1. AlIr3Ge3 in P4_1, no. 76, (113)-oriented surface: ML-DFT (PBEsol) surface formation energy 1.7 J m-2